Machine-learning estimates, not calculations

tetragonal Bi2O2Se (101) covered by tetragonal Sn (101)
functional: surrogate r²SCAN+rVV10
remark: this method failed a lab check: work of separation
work of separation: 0.62 J/m²

orthorhombic Mg2PN3 (100) covered by hexagonal TaSi2 (0001)
functional: surrogate r²SCAN+rVV10
remark: this method failed a lab check: work of separation
work of separation: 1.41 J/m²

orthorhombic Ni2Si (100) covered by tetragonal Pd4S (110)
functional: surrogate r²SCAN+rVV10
work of separation: 4.22 J/m²

rhombohedral Cs2O (0001) covered by rhombohedral KTbS2 (0001)
functional: surrogate r²SCAN+rVV10
work of separation: 0.46 J/m²

Al(111) on Ti-ended Ti3AlC2(0001) (312 MAX structure)
functional: surrogate r²SCAN+rVV10
remark: this method has passed no lab check, and failed one on pairs that react
work of separation: 3.68 J/m²

trigonal CaO2H2 (0001) covered by cubic Al (111)
functional: surrogate r²SCAN+rVV10
remark: this method failed a lab check: work of separation
work of separation: 0.28 J/m²

Pm-3m TbZn(110) on Fddd TiSi2(111)
functional: surrogate r²SCAN+rVV10
work of separation: 2.45 J/m²

orthorhombic AlO2H (100) covered by cubic ScAs (100)
functional: surrogate r²SCAN+rVV10
remark: this method failed a lab check: work of separation
work of separation: 0.36 J/m²

P6/mmm YCu5(10-10) on Pnma Ca2Ge(001)
functional: surrogate r²SCAN+rVV10
remark: this method failed a lab check: work of separation
work of separation: 1.66 J/m²

cubic TbHg (100) covered by cubic HoS (100)
functional: surrogate r²SCAN+rVV10
work of separation: 1.96 J/m²

tetragonal TiAl (001) covered by rhombohedral PdCoO2 (01-12)
functional: surrogate r²SCAN+rVV10
work of separation: 4.73 J/m²

hexagonal CdSe (10-10) covered by hexagonal YbSi2 (11-20)
functional: surrogate r²SCAN+rVV10
remark: this method failed a lab check: work of separation
work of separation: 0.89 J/m²

P42/mnm MgSb2O6(001) on P213 OsSi(110)
functional: surrogate r²SCAN+rVV10
work of separation: 3.78 J/m²

cubic SrCl2 (111) covered by trigonal MgI2 (0001)
functional: surrogate r²SCAN+rVV10
work of separation: 0.16 J/m²

cubic Mo (110) covered by hexagonal Zr3Al3C5 (0001)
functional: surrogate r²SCAN+rVV10
work of separation: 3.31 J/m²

P6/mmm SrPd5(10-10) on C2/c LiTa3O8(010)
functional: surrogate r²SCAN+rVV10
remark: this method failed a lab check: work of separation
work of separation: 1.58 J/m²

P63/mmc Pt2Si3(10-10) on P-3m1 Ta2C(01-11)
functional: surrogate r²SCAN+rVV10
work of separation: 2.94 J/m²

orthorhombic NiGe (011) covered by hexagonal Ti (0001)
functional: surrogate r²SCAN+rVV10
work of separation: 3.8 J/m²

cubic TiIr3 (111) covered by cubic ZrRh3 (100)
functional: surrogate r²SCAN+rVV10
work of separation: 4.81 J/m²

trigonal ZrTe2 (0001) covered by cubic PtIn2 (111)
functional: surrogate r²SCAN+rVV10
work of separation: 0.64 J/m²

P63/mmc Nb4AlC3(0001) on I4/mcm Ta2Si(101)
functional: surrogate r²SCAN+rVV10
work of separation: 4.35 J/m²

hexagonal Zr (10-11) covered by tetragonal Nb5Si3 (100)
functional: surrogate r²SCAN+rVV10
work of separation: 3.84 J/m²

I4/mmm SrGa4(101) on Fm-3m Rh(110)
functional: surrogate r²SCAN+rVV10
work of separation: 3.83 J/m²

orthorhombic LaLuO3 (100) covered by cubic NiAl (110)
functional: surrogate r²SCAN+rVV10
remark: this method failed a lab check: work of separation
work of separation: 1.6 J/m²

C2/m CuAl(001) on Fm-3m HoS(100)
functional: surrogate r²SCAN+rVV10
work of separation: 1.77 J/m²

cubic Co2MnSi (111) covered by cubic V3Sb (111)
functional: surrogate r²SCAN+rVV10
work of separation: 5.35 J/m²

rhombohedral Ni3C (10-14) covered by cubic Nb (100)
functional: surrogate r²SCAN+rVV10
work of separation: 4.97 J/m²

cubic InAs (110) covered by orthorhombic MoGe2 (001)
functional: surrogate r²SCAN+rVV10
remark: this method failed a lab check: work of separation
work of separation: 1.94 J/m²

rhombohedral KLuS2 (10-14) covered by tetragonal CoPt (100)
functional: surrogate r²SCAN+rVV10
remark: this method failed a lab check: work of separation
work of separation: 1.33 J/m²

orthorhombic Sn2S3 (001) covered by orthorhombic W2C (010)
functional: surrogate r²SCAN+rVV10
remark: this method failed a lab check: work of separation
work of separation: 2.48 J/m²

orthorhombic BaGeO3 (001) covered by tetragonal Co2B (110)
functional: surrogate r²SCAN+rVV10
remark: this method failed a lab check: work of separation
work of separation: 1.06 J/m²

P63/mmc Pt2B(0001) on I4/mmm SrO2(001)
functional: surrogate r²SCAN+rVV10
remark: this method failed a lab check: work of separation
work of separation: 0.93 J/m²